Calculated results with some random noise added

Within approximate HSE06 hybrid DFT, Ca on Al's site next to a vacancy of Al in α-Al2O3 [R-3c] (remark: Ca_Al–v_Al(-4) may not be converged; Ca_Al–v_Al can rearrange into a lower defect) is found to have a (3-/4-) CTL below the CBM of 5.29 eV. F on N's site next to Mn on Ga's site in wurtzite GaN [P63mc] was studied in approximate HSE06 hybrid DFT, where its (2+/1+) CTL below the CBM equals 2.79 eV. Within approximate HSE06 hybrid DFT, F_C-Ti_Si in 4H-silicon carbide is found to have a (0/1-) CTL below the CBM of 0.88 eV. Ca_Zr-Sr_Zr in baddeleyite (zirconia) was studied in approximate HSE06 hybrid DFT (remark: the host may rearrange around Ca_Zr–Sr_Zr(+1); a lower state of Ca_Zr–Sr_Zr(+1) may be missing; the host may rearrange around Ca_Zr–Sr_Zr(0)), where its (1+/0) CTL below the CBM equals 4.34 eV.